Values estimated by a neural network for known or invented materials (not first-principles results):

[ML-r²SCAN] ScGaS₃(121) (Pnma): ionization energy = 6.45 eV
[ML-HSE] Ge₂₆Se₇₄ glass (at.%) (remark: a learned potential made the glass): predicted bandgap energy with band tails omitted = 2.39 eV
[ML-r²SCAN+U] CaCrBr₅ (P2₁/c): hole eff. mass = 4.4 m₀
[ML-r²SCAN+rVV10] monolayer SnSe2 on Ru(0001): unrelaxed W_sep = 5.22 J/m²
[ML-r²SCAN+rVV10] LaMg₂BiO₆ (P4₂/mmc): modulus of rigidity = 74 GPa
[ML-HSE] CaGeF₆(110) (Pmc2₁), from the bulk band edges: ionization energy = 11.56 eV
[ML-r²SCAN] LiLaTe₂ (R-3m): optical dielectric constant = 7.25
[an ML model of a learned potential] Si₀.₅₉Sr₀.₄₁O₀.₇₉N₀.₅₃ glass: dens. = 3.56 g/cm^3
[ML-r²SCAN] La₃Ni on amorphous Al₂O₃ (remark: a learned potential made the glass): rigid work of separation = 3.12 J/m²
[ML-r²SCAN+rVV10] cubic Li(100)/hexagonal BaAgSb(11-20) interface (remark: this method failed a lab check): ideal work of separation (W_sep) = 1.05 J/m²
[ML-r²SCAN+U and HSE06] Ba₃Mn₇O₁₀ (Cmcm): static k value = 16.7
[ML-r²SCAN] SrGeTe2 (P21/c), (11-2) surface: ionization energy = 4.61 eV